Properties predicted by machine learning.

[ML-r²SCAN+U] W5Ni2Ta3Ca7Ba3O30 in P2_1/m: mh = 3.7 mₑ
[ML-r²SCAN+rVV10] europium(II) chloride in P-3m1: mh = 23.5 mₑ
[ML-r²SCAN+rVV10] Cs4FrI5 in C2/m: mh = 3.4 mₑ
[ML-r²SCAN+rVV10] SbH12C8O6 in P-1: mh = 4.9 mₑ
[ML-r²SCAN+rVV10] PbBaSiSe4 in P2_1/m: mh = 1.00 mₑ
[ML-r²SCAN+U] nickel phosphate in P2_1/c: mh = 6.9 mₑ
[ML-r²SCAN+U] Tc4Cu6V6Tl9Ti6O44 in P-1: mh = 9.7 mₑ
[ML-r²SCAN+U] Ag5Ru2F12 in C2/m: mh = 7.5 mₑ
[ML-r²SCAN+rVV10] C8H6ClBrO4 in P-1: mh = 6.4 mₑ
[ML-r²SCAN+rVV10] Cd2CP2O6Br2·5H2O in P-1: mh = 10.1 mₑ
[ML-r2SCAN] Pa2O4Se in R-3m: mh = 0.88 mₑ
[ML-r²SCAN+rVV10] C5H5I2CuNO in P2_1/c: mh = 5.5 mₑ
[ML-r²SCAN+rVV10] KTl2YCl6 in P21/c: mh = 3.7 mₑ
[ML-r2SCAN] Nb2CaN4 in P1: mh = 2.10 mₑ
[ML-r²SCAN+rVV10] Bi6GaEu4Ba2Rb3K2 in P4mm: mh = 20.7 mₑ
[ML-r²SCAN+rVV10] CeRbS2 in R-3m: mh = 46 mₑ
[ML-r2SCAN] LaAs3O9 in C2: mh = 4.7 mₑ
[ML-r²SCAN+rVV10] CdRb6Cl8 in R-3: mh = 18.8 mₑ
[ML-HSE06 with spin-orbit coupling where it matters, averaged at 300 K, over all directions] GaSiTe in R-3m: direction-averaged hole mass from HSE06 = 0.261 mₑ
[ML-r²SCAN+U+rVV10] RbKFeBr4 in P-1: mh = 20.1 mₑ
[ML-r2SCAN] FeAg5F8 in I-4: mh = 7.1 mₑ
[ML-r²SCAN+U+rVV10] C6H10LaO6 in C2/c: mh = 6.6 mₑ
[ML-r2SCAN] dicalcium plumbide in Pnma: mh = 0.289 mₑ
[ML-r²SCAN+rVV10] Y2LaTl3S6 in C2/m: mh = 0.39 mₑ